ML-DFT-r2SCAN predicts that Ca4 In3 Sc1 (I4/mcm) has an imaginary part of the interband dielectric function at 1 eV of 32.1.

ML-DFT-r2SCAN gives N2 Sc4 Te1 Zr2 (Pmmm) an imaginary part of the interband dielectric function at 1 eV of 24.8.

ML-DFT-r2SCAN predicts that Hf1 P1 Sb1 Zr1 (P-3m1) has an imaginary part of the interband dielectric function at 1 eV of 33.1.

ML-DFT-r2SCAN gives Hf1 Mg1 Zr2 (P3_112) an imaginary part of the interband dielectric function at 1 eV of 45.5.

ML-DFT-r2SCAN predicts that Ni2P2Zn3 (C2/m) has an imaginary part of the interband dielectric function at 1 eV of 23.1.

ML-DFT-r2SCAN gives Ca2 La1 Si3 (Cmmm) an imaginary part of the interband dielectric function at 1 eV of 21.5.

ML-DFT-r2SCAN predicts that Dy1 Ge1 Ni1 (P-62m) has an imaginary part of the interband dielectric function at 1 eV of 19.1.

ML-DFT-r2SCAN predicts that Co3 Ni1 (P-6m2) has an imaginary part of the interband dielectric function at 1 eV of 35.9.

ML-DFT-r2SCAN predicts that Co3SiIr3Ru (Pm-3) has an imaginary part of the interband dielectric function at 1 eV of 57.

ML-DFT-r2SCAN predicts that Ga1 N2 Ti4 Zn1 (Imm2) has an imaginary part of the interband dielectric function at 1 eV of 36.6.

ML-DFT-r2SCAN predicts that Al5 Sc4 Sr1 (P4/mmm) has an imaginary part of the interband dielectric function at 1 eV of 26.0.

ML-DFT-r2SCAN predicts that Ni3 W13 (Amm2) has an imaginary part of the interband dielectric function at 1 eV of 50.2.

ML-r²SCAN+rVV10 predicts that Ba4Se2K (R-3m) has an imaginary part of the interband dielectric function at 1 eV of 8.9.

ML-DFT-r2SCAN predicts that Co1 Hf2 P1 (P2_1/m) has an imaginary part of the interband dielectric function at 1 eV of 30.4.

ML-DFT-r2SCAN gives Ir2 Sb4 Ti1 (C2/m) an imaginary part of the interband dielectric function at 1 eV of 26.7.

ML-r²SCAN+rVV10 predicts that S4 Se7 Te1 Y12 (Pmm2) has an imaginary part of the interband dielectric function at 1 eV of 23.6.